According to ML-HSE06, NdHf2AlO7 (P-42_1c) (remark: 4f levels left out) has an estimated electronic band gap of 5.78 eV.
At the ML-r2SCAN+U level, La2BiTaO7 (C222_1) shows a hole effective mass mh* of 1.84 m_0.
At the ML-r2SCAN with HSE06's shift level, amorphous Zr61Si11Se28 (remark: a learned potential made the glass; this method failed a lab check) shows an estimated optical band gap (Tauc) of 2.78 eV.
According to ML-r²SCAN, BaGeMgIr2 (Imm2) has an enthalpy of formation of -0.49 eV atom⁻¹.